Q: What does ML-r²SCAN+rVV10 give for RbAuBr4 (P21/c)?
A: The CBM effective mass is 1.5 m₀.

Task: estimate the ML-r2SCAN result for Rb2SrThO4 (C2/c).
Answer: CBM effective mass 0.5 m₀